{"formula": "Sr2CoMoO6", "sg": "P-1", "xc": "ML-r2SCAN+U", "mean electron effective mass [m_e]": 2.2}
{"formula": "TlPdPS4", "sg": "I4/mcm", "xc": "ML-r2SCAN+rVV10", "mean electron effective mass [m_e]": 0.5}
{"formula": "Cs5SnSb3", "sg": "P21/c", "xc": "ML-r2SCAN meta-GGA", "mean electron effective mass [m_e]": 1.5}
{"formula": "Sr5Ca2H14", "sg": "P3121", "xc": "ML-r2SCAN meta-GGA", "mean electron effective mass [m_e]": 1.2}
{"formula": "Ca2CdMoO6", "sg": "Cm", "xc": "ML-r2SCAN meta-GGA", "mean electron effective mass [m_e]": 2.6}
{"formula": "C8H9F8N4NiNb", "sg": "C2/c", "xc": "ML-r2SCAN+rVV10", "mean electron effective mass [m_e]": 8}
{"formula": "NaBeVO4", "sg": "I-4", "xc": "ML-r2SCAN meta-GGA", "mean electron effective mass [m_e]": 6}
{"formula": "MgB2S3O13", "sg": "Pnma", "xc": "ML-r2SCAN meta-GGA", "mean electron effective mass [m_e]": 0.6}
{"formula": "Rb2NaTlF6", "sg": "Fm-3m", "xc": "ML-r2SCAN meta-GGA", "mean electron effective mass [m_e]": 0.8}
{"formula": "CaNb4NiO8", "sg": "Cmm2", "xc": "ML-r2SCAN meta-GGA", "mean electron effective mass [m_e]": 4}
{"formula": "NaLi2P", "sg": "Fm-3m", "xc": "ML-r2SCAN meta-GGA", "mean electron effective mass [m_e]": 0.4}
{"formula": "KAgPuBr6", "sg": "P-31c", "xc": "ML-r2SCAN+rVV10", "mean electron effective mass [m_e]": 25}
{"formula": "Sr2CoCeO6", "sg": "P21/c", "xc": "ML-r2SCAN+U", "mean electron effective mass [m_e]": 11}
{"formula": "SrY2S2F4", "sg": "I4/mmm", "xc": "ML-r2SCAN meta-GGA", "mean electron effective mass [m_e]": 0.5}
{"formula": "BaHf4N6", "sg": "Cmcm", "xc": "ML-r2SCAN meta-GGA", "mean electron effective mass [m_e]": 0.7}
{"formula": "Rb4Na2BiSb", "sg": "P-1", "xc": "ML-r2SCAN+rVV10", "mean electron effective mass [m_e]": 0.14}
{"formula": "TlIn2Cl6", "sg": "C2", "xc": "ML-r2SCAN+U+rVV10", "mean electron effective mass [m_e]": 2.3}
{"formula": "DyY3Cu3RhO10", "sg": "R-3c", "xc": "ML-r2SCAN meta-GGA", "mean electron effective mass [m_e]": 6}
{"formula": "TlMgYBr6", "sg": "P312", "xc": "ML-r2SCAN+rVV10", "mean electron effective mass [m_e]": 1.6}
{"formula": "RaSrMnWO6", "sg": "P-1", "xc": "ML-r2SCAN meta-GGA", "mean electron effective mass [m_e]": 2.5}
{"formula": "Np3AsP2O15", "sg": "P3", "xc": "ML-r2SCAN meta-GGA", "mean electron effective mass [m_e]": 15}
{"formula": "K2TbSbTe4", "sg": "P2/m", "xc": "ML-r2SCAN+rVV10", "mean electron effective mass [m_e]": 0.3}
{"formula": "RaGaAlSe4", "sg": "P4/nbm", "xc": "ML-r2SCAN+rVV10, without spin-orbit coupling, over all directions", "mean electron effective mass [m_e]": 0.3}
{"formula": "CdAlBr5", "sg": "Immm", "xc": "ML-r2SCAN meta-GGA", "mean electron effective mass [m_e]": 0.4}
{"formula": "Ag3(SeO4)F", "sg": "P-43m", "xc": "ML-r2SCAN meta-GGA", "mean electron effective mass [m_e]": 0.4}
{"formula": "Ba3Li2Te4", "sg": "C2/m", "xc": "ML-r2SCAN+rVV10", "mean electron effective mass [m_e]": 0.5}
{"formula": "PbMnOSe", "sg": "Cmc21", "xc": "ML-r2SCAN meta-GGA", "mean electron effective mass [m_e]": 0.7}
{"formula": "Be3TeO6", "sg": "R-3", "xc": "ML-r2SCAN meta-GGA", "mean electron effective mass [m_e]": 0.7}
{"formula": "Nd2W3O12 (neodymium(III) tungstate)", "sg": "C2/c", "xc": "ML-r2SCAN meta-GGA", "mean electron effective mass [m_e]": 3}
{"formula": "filled skutterudite ThRu4P12", "xc": "ML-r2SCAN meta-GGA", "mean electron effective mass [m_e]": 1.2}
{"formula": "Sc3BeAsS7", "sg": "P63", "xc": "ML-r2SCAN meta-GGA", "mean electron effective mass [m_e]": 1.0}
{"formula": "Na2SnBr4", "sg": "Cmmm", "xc": "ML-r2SCAN+rVV10", "mean electron effective mass [m_e]": 0.6}